Surrogate-model predictions

formula	theory	remark	result
Pd$_2$B(010) with a SrHg(110) overlayer	surrogate r2SCAN+rVV10	-	separation work 2.26 J/m²
ZrTe$_3$(001) with a Cr$_2$AlC(0001) overlayer	surrogate r2SCAN+rVV10	-	separation work 1.92 J/m²
Im-3m W(100) on Fm-3m SnTe(100)	surrogate r2SCAN+rVV10	this method failed a lab check: work of separation	separation work 3 J/m²
Si$_3$Ge(112) [diamond structure (110)] with a B$_{13}$C$_2$(01$\bar{1}$2) overlayer	surrogate r2SCAN+rVV10	this method failed a lab check: work of separation	separation work 3.12 J/m²
MgH$_2$(110) with a Li$_2$AgSb(110) overlayer	surrogate r2SCAN+rVV10	-	separation work 0.98 J/m²
Na$_2$PtO$_2$(001) with a ZnSnO$_3$(11$\bar{2}$0) overlayer	surrogate r2SCAN+rVV10	-	separation work 1.49 J/m²
Nb$_3$B$_4$(001) with a Nb$_3$Pt(100) overlayer	surrogate r2SCAN+rVV10	-	separation work 4.58 J/m²
Si$_2$N$_2$O(010) with an YGe(010) overlayer	surrogate r2SCAN+rVV10	this method failed a lab check: work of separation	separation work 2.1 J/m²
NaBr(100) with a tetragonal YSi$_2$(001) overlayer	surrogate r2SCAN+rVV10	this method failed a lab check: work of separation	separation work 0.3 J/m²
LiCl(100) with a Ta(110) overlayer	surrogate r2SCAN+rVV10	this method failed a lab check: work of separation	separation work 0.4 J/m²
TaP(103) with a ScPt(110) overlayer	surrogate r2SCAN+rVV10	-	separation work 2.42 J/m²
Fddd TiSi2(111) on Pnma GdScO3(001)	surrogate r2SCAN+rVV10	this method failed a lab check: work of separation	separation work 1.44 J/m²
HoTl(110) with a Ni$_3$P(100) overlayer	surrogate r2SCAN+rVV10	-	separation work 2.99 J/m²
PdHg(101) with a Nb$_3$S$_4$(11$\bar{2}$0) overlayer	surrogate r2SCAN+rVV10	-	separation work 0.8 J/m²
Nb$_5$Se$_4$(100) with a Nb$_3$Si(100) overlayer	surrogate r2SCAN+rVV10	-	separation work 2.06 J/m²
I41/amd MoB(001) on Pmmn Cu3Al(100)	surrogate r2SCAN+rVV10	-	separation work 3.88 J/m²
Sr$_3$BiN(110) with a MgB$_2$(10$\bar{1}$1) overlayer	surrogate r2SCAN+rVV10	this method failed a lab check: work of separation	separation work 0.89 J/m²
VB(010) with a Mo(110) overlayer	surrogate r2SCAN+rVV10	-	separation work 6.09 J/m²
NbB$_2$(0001) with an Y$_3$Ge$_5$(010) overlayer	surrogate r2SCAN+rVV10	-	separation work 3.38 J/m²
NaO(10$\bar{1}$0) with a Ga$_2$Se$_3$(010) overlayer	surrogate r2SCAN+rVV10	-	separation work 1.06 J/m²
Li(100) with a LaMg$_3$(110) overlayer	surrogate r2SCAN+rVV10	-	separation work 1.17 J/m²
P63/mmc Ta2AlC(0001) on I4/mmm TaNi2(112)	surrogate r2SCAN+rVV10	-	separation work 5.26 J/m²
Cmcm Nb2B3(010) on Pm-3m PrHg(110)	surrogate r2SCAN+rVV10	-	separation work 2.7 J/m²
Ti$_5$Si$_3$(10$\bar{1}$0) with a ZrSi$_2$(001) overlayer	surrogate r2SCAN+rVV10	-	separation work 3.84 J/m²
NiSi$_2$(110) with a NbIr$_3$(100) overlayer	surrogate r2SCAN+rVV10	-	separation work 4.55 J/m²
P63/mcm Ta5N6(10-10) on P41212 SiO2(001)	surrogate r2SCAN+rVV10	this method failed a lab check: work of separation	separation work 3.17 J/m²
ScPt(110) with a Pt(110) overlayer	surrogate r2SCAN+rVV10	-	separation work 4.28 J/m²
ScNiBi(100) with an YbIn(110) overlayer	surrogate r2SCAN+rVV10	this method failed a lab check: work of separation	separation work 1.87 J/m²
Sr$_3$P$_4$(110) with a NbGa$_3$(001) overlayer	surrogate r2SCAN+rVV10	this method failed a lab check: work of separation	separation work 1.28 J/m²
Tb(0001) with a TiC(100) overlayer	surrogate r2SCAN+rVV10	-	separation work 2.8 J/m²
P-3m1 HfTe2(0001) on Fm-3m CaS(100)	surrogate r2SCAN+rVV10	this method failed a lab check: work of separation	separation work 0.33 J/m²
Pb(001)–TeO$_2$(101) interface	surrogate r2SCAN+rVV10	this method failed a lab check: a work of adhesion's change between two substrates	ideal work of separation (W$_{sep}$) 0.37 J/m²